These calculated values have been blurred a little, so none is exact.

The binding energy (energy released on pairing) for neutral pair from neutral constituents obtained with approximate HSE06 for a complex of zinc on a lattice site and bismuth on a lattice site in diamond cubic silicon is 1.62 eV.
The approximate r²SCAN (VASP, on a learned potential's structure, cutoff ev: 450, mesh ang: 32, semicore: True) functional places the E_seg per defect for a (10-12) grain boundary in Ru with P in hole 2 at -1.1 eV.
The approximate HSE06 value of the binding energy (energy released on pairing) for E_F = E_v + E_g/2 for Ga on Zr's site next to Nb on Zr's site in monoclinic ZrO2 (P21/c) is 0.37 eV.
Modelling WGe2 on a CdSe(0001) substrate (remark: this method failed a lab check: a barrier's change between two contacts on one III–V crystal; this method failed a lab check: a barrier's change between two nitrides or other such compounds on Si or Ge) with approximate r²SCAN with HSE06 band edges, one finds that the n-type barrier height is about -0.68 eV.
As for the C dopant occupying the Ge position surrounded by 6 Ti and 2 Si within amorphous Ti0.50(Si,Ge)0.50 in contact with Si0.5Ge0.5 (site 11 of sample 10), the E_seg relative to the bulk with approximate r²SCAN (Ansatz, unrelaxed) comes out at -0.4 eV.
The table lists the approximate r²SCAN+rVV10 with HSE06 band edges barrier height for electrons going from the bottom layer to the top layer for the PtSSe/ZrS2 vdW heterojunction as about 0.7 eV.
